{"compound": "crystalline Ta3WC4/a-HfO2 stack", "method": "ML-DFT-r2SCAN", "remark": "a learned potential made the glass; this method failed a lab check", "Φ_m,eff [eV]": 3.98}
{"compound": "MgSbTbTe", "space_group": "Pmn21", "method": "ML-DFT-HSE06", "remark": "4f levels left out", "estimated band gap [eV]": 1.08}
{"compound": "O5RbTl3", "space_group": "Pnma", "method": "ML-DFT-r2SCAN", "modulus of elasticity in shear [GPa]": 24.4}
{"compound": "diamond(111) with a Pd2Ga overlayer", "method": "ML-DFT-r2SCAN", "interface energy per unit area [J/m^2]": 4.13}
{"compound": "Cr2Zr", "space_group": "Pbcn", "system": "(121) surface", "method": "an ML model of the study of adsorption in HSE06+D4 (starting from r2SCAN's structures)", "adsorption energy ΔE_Cl calculated with HSE06+D4 [eV]": -2.90}
{"compound": "crystalline NbTiN2 on amorphous Al2O3 with 4.5 O/nm² between them", "method": "ML-DFT-r2SCAN", "remark": "a learned potential made the glass", "work of separation with slabs frozen at the interface geometry [J/m^2]": 3.78}
{"compound": "In0.0625Al0.875Ga0.0625As/In0.25Ga0.75As0.4375Sb0.5625 heterojunction grown on InAs0.6875Sb0.3125(110)", "method": "ML-HSE06 + SOC", "remark": "this method failed a lab check", "conduction band step from In0.0625Al0.875Ga0.0625As to In0.25Ga0.75As0.4375Sb0.5625 [eV]": -0.34}
{"compound": "B2C2Mg", "space_group": "Cmce", "system": "Zn on the Mg site", "method": "ML-DFT-HSE06", "remark": "further charges may be stable", "(+/0) level relative to the valence band maximum [eV]": 0.01}
{"compound": "monolayer GeS on Td-MoTe2", "method": "ML-r2SCAN+rVV10 with HSE06 band edges", "remark": "this method failed a lab check", "E_c − E_F at the interface [eV]": 1.64}
{"compound": "Cr3Fe2O24P6W", "space_group": "P21", "method": "ML-r2SCAN+U", "hole effective mass [m_e]": 25.1}
{"compound": "CuCaF6·4H2O", "space_group": "P21/c", "method": "ML-DFT-HSE06", "high-frequency relative permittivity": 2.11}
{"compound": "AgInY (20-21) surface", "space_group": "P-62m", "method": "ML-DFT-r2SCAN", "surface energy σ [J/m^2]": 1.11}